Values estimated by a neural network for possibly hypothetical materials:

When La2Ti6Co5Os2 [I4/mmm] is calculated with ML-r2SCAN+rVV10, the shear modulus G is 53 GPa. We ran ML-r²SCAN on Ta6Mo5Si [Imm2] and found that its shear modulus G is 95 GPa. We ran ML-r2SCAN+U on Ba3 Ge4 Li8 O15 [P21] and found that its shear modulus G is 37.3 GPa. We ran ML-r²SCAN on Mg2 N5 Ta1 W1 Zr1 [P63mc] and found that its shear modulus G is 177 GPa. When Sc1 Se8 Zr4 [R-3m] is calculated with ML-r²SCAN, the shear modulus G is 39.8 GPa. When SrYLiO3 [P-1] is calculated with ML-r²SCAN, the shear modulus G is 56 GPa. We ran ML-r2SCAN+rVV10 on C6H8Mo2O2 [P-1] and found that its shear modulus G is 11.8 GPa. We ran ML-r2SCAN+rVV10 on Ba1 Li2 S4 Sn1 [I-42m] and found that its shear modulus G is 21.9 GPa. We ran ML-r²SCAN on Al1 F3 [R-3c] and found that its shear modulus G is 67 GPa. When CuFe3O8 [Cmcm] is calculated with ML-r²SCAN, the shear modulus G is 73 GPa. When Ba2 Cu3 K1 O7 [Pm] is calculated with ML-r2SCAN+rVV10, the shear modulus G is 24.1 GPa. When Au4 Sb3 Sn1 [Imm2] is calculated with ML-r²SCAN, the shear modulus G is 19.1 GPa.